crystal & symmetry & theory & remark & result \\
\hline
CaCo2O(BO3)2 & R32 & ML-HSE06 & - & electronic contribution to the dielectric constant 3.05 \\
interface between amorphous Ta$_{0.9}$Nb$_{0.1}$O$_{2.5}$ and single-layer WSe$_{2}$ & - & ML-r²SCAN with hybrid band edges & a learned potential made the glass; this method failed a lab check & CBO (insulator relative to the semiconductor) 0.10 eV \\
glassy tantalum silicon niobium oxide (Si/(Ta+Si+Nb) = 0.15, Nb/(Ta+Si+Nb) = 0.03) & - & ML-r²SCAN & a learned potential made the glass & static dielectric constant ε$_{0}$ 15.5 \\
TiN(100)/single-layer α-In$_{2}$Se$_{3}$ (octahedral In down) contact & - & ML-r²SCAN+rVV10 & - & unrelaxed W$_{sep}$ 1.04 J/m2 \\